Every entry in this file is a machine-learned estimate of what the listed functional would return, not a calculated or measured result. Some random noise has been added.

Result for a H–Cl defect pair (H(Ge)–Cl(i)) in diamond-cubic Ge, ML-HSE level, pair binding energy for neutral defects (energy cost of separating the pair): 2.1 eV.
The entry for Br on Si's site next to interstitial Fe in zinc-blende SiGe (F-43m, an ordered alloy) records the ML-HSE binding energy (positive if they attract) (between neutral defects) as about 1.5 eV.
The predicted stepwise interstitial binding energy for a single Ru interstitial attached to a cluster of two C substituted next to a vacancy in Si (remark: all defects neutral), using ML-HSE, is 3.66 eV.
The pairing energy for neutral pair from neutral constituents (energy released on pairing) that ML-HSE assigns to a zirconium interstitial defect neighboring substitutional bismuth on the silicon site in zinc-blende SiGe (ordered mixed crystal) is 0.07 eV.
Turning to S at an interstitial site bound to a monovacancy with four Mg substituted in its first shell in diamond cubic Si (remark: all defects neutral), the ML-HSE stepwise interstitial binding energy amounts to 5.1 eV.
